A fitted model's guesses for materials that may not exist

ML-r2SCAN+rVV10 run on amorphous Si67Ti17Al16 oxide (remark: a learned potential made the glass) finished: ΔE_f = -3.0 eV/atom
ML-r2SCAN+rVV10 run on a-Hf0.48Si0.4La0.12O1.94 (remark: a learned potential made the glass) finished: ΔE_f = -3.4 eV/atom
ML-r2SCAN+rVV10 run on a-Si0.54B0.19Y0.15La0.12O1.77 (remark: a learned potential made the glass) finished: ΔE_f = -3.1 eV/atom
ML-r2SCAN+rVV10 run on a-Ta0.59B0.24Ti0.17O2.175 (remark: a learned potential made the glass) finished: ΔE_f = -2.9 eV/atom